Properties predicted by machine learning for materials that may not exist (not simulated directly).

AgInS$_{2}$(101) [I$\bar{4}$2d]/CeO$_{2}$(110) [Fm$\bar{3}$m] was studied in ML-r2SCAN+rVV10 with HSE06 band edges, where its barrier height for holes going from AgInS$_{2}$ to CeO$_{2}$ equals 1.79 eV.
Within ML-r2SCAN+rVV10 with HSE06 band edges, P63mc ZnS(10-10) on I-42d AgInS2(101) is found to have a barrier height for holes going from ZnS to AgInS$_{2}$ of -0.51 eV.